Surrogate-model predictions

Compound, Method, Remark, Work of separation [J/m²]
Pm-3m LuMg(111) on P-62m TaN(10-10), ML-predicted r²SCAN+rVV10, -, 3.8
film of hexagonal Hf(10-11) on ilmenite-type CaSnO3(0001), ML-predicted r²SCAN+rVV10, this method failed a lab check: work of separation, 1.9
film of NaTl-type LiGa(111) on tetragonal Dy2O2Te(103), ML-predicted r²SCAN+rVV10, this method failed a lab check: work of separation, 0.9
film of cubic Ti2C(100) on trigonal Zr5Te6(10-11), ML-predicted r²SCAN+rVV10, -, 1.7
film of cubic TiN(100) on cubic ZrMo2(110), ML-predicted r²SCAN+rVV10, -, 3.1
film of bcc Mo(111) on D03 LaMg3(100), ML-predicted r²SCAN+rVV10, -, 2.9
film of β-W(100) on trigonal Hf2N2S(01-11), ML-predicted r²SCAN+rVV10, this method failed a lab check: work of separation, 3
film of orthorhombic Zr3AlN(021) on trigonal NiTe2(0001), ML-predicted r²SCAN+rVV10, -, 2.1
Ba(110)/Y2Si2O7(110) interface, ML-predicted r²SCAN+rVV10, this method failed a lab check: a work of adhesion's change between two substrates, 0.8
film of cubic CdF2(110) on monoclinic Sr2B2O5(101), ML-predicted r²SCAN+rVV10, -, 1.1
film of hexagonal MoN(10-10) on orthorhombic ScGe2(021), ML-predicted r²SCAN+rVV10, -, 2.4
Pnma Cr3C(001) on Fm-3m NdS(100), ML-predicted r²SCAN+rVV10, -, 2.5